KS (R3m, no. 160) was studied in ML-r²SCAN+rVV10, where its formation energy equals -1.1 eV/atom.

Within ML-DFT-r2SCAN, MgSr2O2Br2 (I4/mmm, no. 139) is found to have a formation energy of -2.7 eV/atom.

NaCrSn2F10·2H2O (C2/m) was studied in ML-DFT-r2SCAN, where its formation energy equals -2.3 eV/atom.

Within ML-DFT-r2SCAN, FeMo2H4PO4 (Pccn, no. 56) is found to have a formation energy of -1.1 eV/atom.

Within ML-DFT-r2SCAN, PtNbSeNCl2 (Cm, no. 8) is found to have a formation energy of -1.0 eV/atom.

Ga2CuAc3 (Cmcm, no. 63) was studied in ML-DFT-r2SCAN, where its formation energy equals -0.4 eV/atom.

Within ML-DFT-r2SCAN, PdNi2Cu10La3 (Pc, no. 7) is found to have a formation energy of -0.2 eV/atom.

Within ML-r²SCAN+U, Mo2Sr3O7 (Immm, no. 71) is found to have a formation energy of -2.7 eV/atom.

Within ML-DFT-r2SCAN, InPtLa4 (F-43m, no. 216) is found to have a formation energy of -0.7 eV/atom.

Within ML-DFT-r2SCAN, InTlBa4As12S4 (Pmmm, no. 47) is found to have a formation energy of -0.8 eV/atom.

Tc4SmLaGe4 (P4/mbm, no. 127) was studied in ML-DFT-r2SCAN, where its formation energy equals -0.5 eV/atom.

CaMg2F6 (C2/m) was studied in ML-DFT-r2SCAN, where its formation energy equals -3.9 eV/atom.

Within ML-DFT-r2SCAN, VMoP (P-62m, no. 189) is found to have a formation energy of -0.7 eV/atom.

CoH4C7S2O3 (C2/c) was studied in ML-r²SCAN+rVV10, where its formation energy equals -0.3 eV/atom.

CaTh6Mg2Zn3As6N6 (P-4m2) was studied in ML-DFT-r2SCAN, where its formation energy equals -1.5 eV/atom.

PtCaSb (Pnma, no. 62) was studied in ML-DFT-r2SCAN, where its formation energy equals -1.1 eV/atom.